Rough figures, taken from calculations and perturbed at random.

With exchange and correlation described by approximate r²SCAN, the energy of segregation to the interface from within AlAs for In in place of Al or Ga at the interface of AlAs on GaAs(001) (0.78×10¹⁴ per cm²) is 0.0 eV.
In this work, the φBn for Pm-3m TmMg(110) on C2221 BaNb2O6(010) (remark: this method failed a lab check: a barrier's change between two metals on one substrate; 4f levels left out) at the approximate r²SCAN+rVV10 with HSE06 band edges level is 0.06 eV.
The valence band step from WTe2 to HfS2 for 1L-WTe2/1L-HfS2 (remark: unreliable, as it has next to no gap; this method failed a lab check: barrier for holes), according to approximate r²SCAN+rVV10 with HSE06 band edges, is -1.91 eV.
The approximate r²SCAN value of the pairing energy (C_{O}^{2+} + Hf_{Ga}^{+} -> (C_{O}–Hf_{Ga})^{3+}, energy cost of separating the pair) for the complex formed by O-site C and Ga-site Hf (C_{O}–Hf_{Ga}) in β-Ga2O3 (remark: the host may rearrange around C_O–Hf_Ga(+3); the host may rearrange around C_O(+2)) is -1.39 eV.
The approximate r²SCAN+rVV10 with HSE06 band edges value of the valence band step from WSeS to HfSe2 for 1L-WSeS/1L-HfSe2 (remark: this method failed a lab check: barrier for holes) is about 0.3 eV.
For vacancy-assisted diffusion of substitutional F on O sites in Al2O3 (#12, θ-phase, 1+ charge state) (remark: At the highest saddle the closed shell isn't the lowest electronic state), the (2 0 1) in-plane migration barrier (upper bound) at the approximate r²SCAN level of theory is about 4.84 eV.
Entry for the complex formed by Zr-site Ge and Zr-site Sc (Ge_{Zr}–Sc_{Zr}) in baddeleyite (ZrO2): approximate r²SCAN metastable (2-/3-) CTL above the VBM = 3.2 eV.
The approximate r²SCAN+rVV10 functional places the work of separation for BaO2(001) on top of CaMoO4(001) at about 0.5 J m-2.
The approximate r²SCAN value of the activation energy for diffusion for vacancy-assisted diffusion of substitutional Re on Ag sites in Ag (#225, fcc) (remark: The lowest form has the vacancy as far from the guest as the definition allows, so they may repel, and be kept together only by the definition) is about 1.9 eV.
The value we adopt for the approximate HSE06 migration barrier along [0 1 0] of migration of the Si interstitial in YF3 (#62, orthorhombic, neutral charge state) is about 0.41 eV.
